formula & symmetry & theory & result \\
\hline
F1 O1 Y1 & #166 & ML-r2SCAN, quasi-harmonic to first order & mean linear thermal expansion coefficient at room temperature from r2SCAN 11 ppm/°C \\
Cu2 Ge2 La1 & #139 & ML-r2SCAN & average linear thermal expansion coefficient at room temperature 14 ppm/°C \\
Al7 Au1 Sr2 & #115 & ML-r2SCAN, quasi-harmonic to first order & mean linear thermal expansion coefficient at room temperature from r2SCAN 15 ppm/°C \\
La1 Sc1 Sr1 Te4 & #62 & ML-r2SCAN, quasi-harmonic to first order & mean linear thermal expansion coefficient at room temperature from r2SCAN 14 ppm/°C \\
C1 Hf1 Se1 Zr1 & #164 & ML-r2SCAN & average linear thermal expansion coefficient at room temperature 7 ppm/°C \\
Au3 Co1 & #62 & ML-r2SCAN & average linear thermal expansion coefficient at room temperature 18 ppm/°C \\
Hf1 Mg1 N6 Zr4 & #166 & ML-r2SCAN & average linear thermal expansion coefficient at room temperature 7 ppm/°C \\
Mg2GeO4 & Fd-3m & ML-r2SCAN, quasi-harmonic to first order & mean linear thermal expansion coefficient at room temperature from r2SCAN 7 ppm/°C \\
BaAgP3O9 & Cm & ML-r2SCAN, quasi-harmonic to first order & mean linear thermal expansion coefficient at room temperature from r2SCAN 12 ppm/°C \\
Ir2 Si2 Sr1 & #5 & ML-r2SCAN & average linear thermal expansion coefficient at room temperature 7 ppm/°C \\
B5 Ba1 Co4 Ge1 Re4 & #1 & ML-r2SCAN & average linear thermal expansion coefficient at room temperature 7 ppm/°C \\
Ir7 Pd9 & #139 & ML-r2SCAN & average linear thermal expansion coefficient at room temperature 9 ppm/°C \\
C10H6OS2 & #62 & ML-r2SCAN, quasi-harmonic to first order & mean linear thermal expansion coefficient at room temperature from r2SCAN 22 ppm/°C \\
Fe5CuAl6 & Cmmm & ML-r2SCAN, quasi-harmonic to first order & mean linear thermal expansion coefficient at room temperature from r2SCAN 11 ppm/°C \\
Ta5NbMo2C4 & C2 & ML-r2SCAN, quasi-harmonic to first order & mean linear thermal expansion coefficient at room temperature from r2SCAN 5 ppm/°C \\
B1 In1 Ti3 & #123 & ML-r2SCAN, quasi-harmonic to first order & mean linear thermal expansion coefficient at room temperature from r2SCAN 8 ppm/°C \\
Al2 La1 O6 Y1 & #155 & ML-r2SCAN, quasi-harmonic to first order & mean linear thermal expansion coefficient at room temperature from r2SCAN 8 ppm/°C \\
MgFeGe2O6 & P21/c & ML-r2SCAN+U & average linear thermal expansion coefficient at room temperature 9 ppm/°C \\
As5 O24 Y21 & #149 & ML-r2SCAN, quasi-harmonic to first order & mean linear thermal expansion coefficient at room temperature from r2SCAN 8 ppm/°C \\
Fe3In & Fm-3m & ML-r2SCAN, quasi-harmonic to first order & mean linear thermal expansion coefficient at room temperature from r2SCAN 17 ppm/°C \\
In2 O5 Zn2 & #160 & ML-r2SCAN, quasi-harmonic to first order & mean linear thermal expansion coefficient at room temperature from r2SCAN 6 ppm/°C \\
Ge6 V1 W1 & #187 & ML-r2SCAN, quasi-harmonic to first order & mean linear thermal expansion coefficient at room temperature from r2SCAN 9 ppm/°C \\
Au3 Ge5 & #65 & ML-r2SCAN & average linear thermal expansion coefficient at room temperature 17 ppm/°C \\
Hg1 Li2 O2 & #139 & ML-r2SCAN, quasi-harmonic to first order & mean linear thermal expansion coefficient at room temperature from r2SCAN 20 ppm/°C \\
La1 Na1 Pd1 & #63 & ML-r2SCAN, quasi-harmonic to first order & mean linear thermal expansion coefficient at room temperature from r2SCAN 23 ppm/°C \\
Ge3 Y5 & #193 & ML-r2SCAN & average linear thermal expansion coefficient at room temperature 10 ppm/°C \\
Be3 Se4 Zn1 & #215 & ML-r2SCAN, quasi-harmonic to first order & mean linear thermal expansion coefficient at room temperature from r2SCAN 8 ppm/°C \\
As6 Co7 Ti4 & #229 & ML-r2SCAN & average linear thermal expansion coefficient at room temperature 11 ppm/°C \\
Sc6MoO12 & R-3 & ML-r2SCAN & average linear thermal expansion coefficient at room temperature 8 ppm/°C \\
Bi12SiO20 & I23 & ML-r2SCAN & average linear thermal expansion coefficient at room temperature 16 ppm/°C \\
Al2 O5 Te1 & #2 & ML-r2SCAN, quasi-harmonic to first order & mean linear thermal expansion coefficient at room temperature from r2SCAN 8 ppm/°C \\
N4 Rh2 Ti5 & #166 & ML-r2SCAN, quasi-harmonic to first order & mean linear thermal expansion coefficient at room temperature from r2SCAN 8 ppm/°C \\